## P-43m Cu3VS4(110)/I4/mmm La2O2Te(103) interface
ML-r²SCAN+rVV10 results
remark: this method failed a lab check
interfacial work of separation: 0.90 J m-2

## Ti2CCl2–single-layer GeS interface
ML-r²SCAN+rVV10 results
Wad (unrelaxed): 0.25 J m-2